Machine-learning estimates, not calculations

ML-r2SCAN gives diffusing C interstitials [0] in AlN (space group P63mc) (wurtzite) a migration barrier of 1.72 eV.
ML-estimated HSE06 predicts that a P_O substitution beside a Lu atom occupying an Al site in θ-Al2O3 (remark: shallow levels aren't counted) has a +1/0 level, VBM-referenced of 2.64 eV.
ML-HSE06 predicts that a lithium interstitial beside selenium replacing a carbon atom in cubic diamond (C) has a binding energy (positive if they attract) (between neutral defects) of 2.37 eV.
ML-estimated HSE06 gives an extra, interstitial Mn atom beside a vacant Hf site in monoclinic HfO2 (space group P21/c) a binding energy (positive if they attract) (Fermi level at the conduction band's bottom) of 0.45 eV.
surrogate HSE06 predicts that the 1NN complex of Cd occupying one Ga site with substitutional Si on the In site in crystalline InGaZnO4, with Ga and Zn ordered in rows has a complex binding energy, Cd_Ga(-1) + Si_In(+1) → Cd_Ga–Si_In(0) of 0.57 eV.
ML-predicted HSE06 predicts that the Hf-on-Ga substitution adjacent to Fe substituting for Ga in wurtzite GaN (space group P63mc) has an energy gain upon Fe_Ga(0) + Hf_Ga(+1) → Fe_Ga–Hf_Ga(+1) of 0.09 eV.
surrogate HSE06 gives Sr in place of one Zr atom paired with an extra, interstitial C atom in monoclinic ZrO2 a stabilization energy of the pair in Sr_Zr(-1) + C_i(+4) → Sr_Zr–C_i(+3) of 1.41 eV.
ML-estimated HSE06 gives Hf on Zn's site next to Te on S's site in zinc-blende ZnS (remark: shallow levels aren't counted) a distance of the +1/0 level below the conduction band of 0.87 eV.
estimated HSE06 gives Be on Si's site next to interstitial N in 4H-SiC (space group P63mc) a binding energy for Be_Si(0) + N_i(+1) → Be_Si–N_i(+1) of 3.28 eV.
ML-HSE06 predicts that a complex of a Be_Si substitution and a Co_i interstitial in silicon has a Fermi-level-dependent binding energy at the valence band's top of 1.15 eV.
estimated HSE06 gives migration of interstitial Ti in Ge (space group Fd-3m) (diamond-cubic, charge 0) an activation energy for migration of 1.22 eV.
surrogate HSE06 predicts that Be on Si's site next to N on O's site in low quartz (SiO2) has an equilibrium binding energy at the conduction band's bottom of -2.28 eV.
ML-predicted HSE06 gives a Mo atom occupying a Ga site next to a Cl_i interstitial in β-Ga2O3 a binding energy of the complex formed via Mo_Ga(0) + Cl_i(0) → Mo_Ga–Cl_i(0) of 0.71 eV.
ML-estimated HSE06 predicts that the 1NN complex of Sb on the Ge sublattice with the Co interstitial in rutile GeO2 has a binding energy associated with Sb_Ge(+1) + Co_i(+1) + e⁻ → Sb_Ge–Co_i(+1) of -0.26 eV.
ML-HSE06 gives the nearest-neighbour configuration of the Fe-on-B substitution and one Fe atom in place of a host B atom in BN (space group F-43m) a Fermi-level-dependent binding energy at the conduction band's bottom of 0.18 eV.
ML-estimated HSE06 predicts that the K_i-N_i complex in MgO (space group Fm-3m) has a pair binding energy at total charge 0 of 0.77 eV.
ML-predicted HSE06 gives Mo substituting for La beside C substituting for La in hexagonal La2O3 (space group P-3m1) a binding energy (Fermi level at mid-gap) of 0.87 eV.